Machine-learning estimates, not calculations

Compound  Case  Method  Remark  E_C − ε(-1/-2) [eV]
4H-SiC  one N atom in an interstitial position as a nearest neighbour of a single Al atom replacing Si  ML-predicted HSE06  shallow levels aren't counted  0.49